Estimates for ideal, clean interfaces

InBO3(10-11)/Bi2MgO6(101) was studied in surrogate r2SCAN+rVV10, where its work of separation equals 1.03 J/m². Within surrogate r2SCAN+rVV10, Ibam V6Si5(010) on Immm Li2PdO2(011) (remark: this method failed a lab check: work of separation) is found to have a work of separation of 1.41 J/m². Mo2N(101)/YCo5(11-21) was studied in surrogate r2SCAN+rVV10, where its work of separation equals 4.46 J/m². Nb3Sn(111)/Nb3Te(100) was studied in surrogate r2SCAN+rVV10, where its work of separation equals 3.89 J/m². Within surrogate r2SCAN+rVV10, TbZn(100)/tetragonal HfO2(100) (remark: this method failed a lab check: work of separation) is found to have a work of separation of 2.25 J/m². Within surrogate r2SCAN+rVV10, YbPd(111)/MgV2O6(001) (remark: this method failed a lab check: work of separation) is found to have a work of separation of 1.76 J/m². Within surrogate r2SCAN+rVV10, Zr5Si3(10-10)/LaGaO3(001) (remark: this method failed a lab check: work of separation) is found to have a work of separation of 2.95 J/m². Within surrogate r2SCAN+rVV10, Fddd TiSi2(001) on I41md NbP(001) is found to have a work of separation of 4.22 J/m². Within surrogate r2SCAN+rVV10, In(101)/Ba2NF(10-14) (remark: this method failed a lab check: work of separation) is found to have a work of separation of 1.04 J/m². Ta2B(211)/Nb2GaC(0001) was studied in surrogate r2SCAN+rVV10, where its work of separation equals 5.38 J/m². Ti(10-10)/tetragonal YSi2(103) was studied in surrogate r2SCAN+rVV10, where its work of separation equals 3.37 J/m². Within surrogate r2SCAN+rVV10, CoPt(101)/ScB12(111) is found to have a work of separation of 4.97 J/m². Within surrogate r2SCAN+rVV10, PtIn2(110)/V3Si(100) is found to have a work of separation of 2.7 J/m². Within surrogate r2SCAN+rVV10, PtSi(011)/Sr3P4(010) (remark: this method failed a lab check: work of separation) is found to have a work of separation of 1.31 J/m². Mg(0001)/CoSi2(110) (fluorite type) was studied in surrogate r2SCAN+rVV10 (remark: this method has passed no lab check, and failed one on pairs that react), where its work of separation equals 2.19 J/m². Within surrogate r2SCAN+rVV10, RbLuS2(10-14)/AgI(111)B is found to have a work of separation of 0.34 J/m². TiGa3(112)/Re(0001) was studied in surrogate r2SCAN+rVV10, where its work of separation equals 3.96 J/m². Within surrogate r2SCAN+rVV10, TiAl(110)/NdPt2(111) is found to have a work of separation of 3.18 J/m². Within surrogate r2SCAN+rVV10, Mo2N(100)/KAuO2(011) (remark: this method failed a lab check: work of separation) is found to have a work of separation of 2.06 J/m². Within surrogate r2SCAN+rVV10, Cmcm SrSn(010) on P63/mmc AuSn(0001) is found to have a work of separation of 1.88 J/m². Within surrogate r2SCAN+rVV10, CoAl(111)/Nb3S4(10-10) is found to have a work of separation of 2.65 J/m². Within surrogate r2SCAN+rVV10, HfGe2(010)/PrOBr(001) (remark: this method failed a lab check: work of separation) is found to have a work of separation of 0.37 J/m². HfMo2(111)/SrTiO3(100) was studied in surrogate r2SCAN+rVV10 (remark: this method failed a lab check: work of separation), where its work of separation equals 2.68 J/m². Within surrogate r2SCAN+rVV10, SrIn2P2(0001)/Ba3Nb2O8(0001) is found to have a work of separation of 0.34 J/m².